Machine-learning estimates, not calculations

Compound, Space group, Case, Theory, Migration barrier [eV]
MgO, Fm-3m, "interstitial Sb diffusion, rock-salt, triply positive", estimated hybrid DFT (HSE06), 2.12
ZnTe, F-43m, "Cr migration by the interstitial mechanism, zinc-blende, charge +3", ML-estimated hybrid DFT (HSE06), 1.15
Cu2O, Pn-3m, "interstitial Cr diffusion, cuprite, net charge 0", estimated hybrid DFT (HSE06), 0.56
AlN, P63mc, "P migration by the interstitial mechanism, wurtzite, charge +1", ML-DFT (r2SCAN), 1.24
HfZrO4, Pc, "interstitial Ca diffusion, ordered ferroelectric, doubly positive", ML-DFT (r2SCAN), 2.1
GaN, P6_3mc, "interstitial Fe diffusion, wurtzite, net charge 0", ML-DFT (r2SCAN), 0.88
ZnSe, F-43m, "interstitial Cr diffusion, zinc-blende, singly positive", ML-predicted hybrid DFT (HSE06), 0.47
Si3N4, P6_3/m, "interstitial As diffusion, β-phase, net charge 0", ML-estimated hybrid DFT (HSE06), 0.35
SiC, F-43m, "vacancy-mediated Ti diffusion on the Si sublattice, 3C, singly negative", ML-estimated hybrid DFT (HSE06), 4.36
Al2O3, C2/m, "interstitial Bi diffusion, θ-phase, singly positive", ML-estimated DFT (r2SCAN), 0.61
Y3Al5O12, Ia-3d, "interstitial Br diffusion, garnet, singly negative", surrogate DFT (r2SCAN), 1.02
Al, Fm-3m, "vacancy-mediated O diffusion on the Al sublattice, fcc", surrogate DFT (r2SCAN), 0.8